Estimates, from a fitted model

Each compound, then its ML-estimated Debye temperature [kelvins]
LuCo2In20: 181
MgSc2O4: 677
Tl2H3 (space group #194): 129
B0.99Sn0.11Rh: 504
Zn5Co6Ge: 425
Ti2GeN: 525
Fe0.92Ga0.08: 421
Na2MgH4(SeO5)2: 409
Nb0.31Mo0.69B2: 747
SrNi2Cl2: 252
Pt3Pb2: 192
IrB2: 423
BaCrAlAs2: 252
ErGe2Pd2: 263
Ni6Cr6C: 481
Eu0.72Sr0.28Pd3P: 218
Nb0.36V0.64: 318
ClCdPt2: 163
SiNi2S4: 388
YCu2Ir3: 295
RhN6: 306
La0.92Tb0.08AgSb2: 252
TbNiAs: 302
Mg1.97Li0.03Ge0.76Sn0.24: 438
Sr3Zn3As5PdF15: 277
Ba0.92Ni4Sb3.6Sn8.4 (space group #204): 260
HRu2O6: 439
TmIn5Fe: 229
Ti3TeC2: 530
Rb3BrCl2: 157
Zn3In3Ni6Ge3P5: 328
Co0.1Ni0.9 (space group #225): 462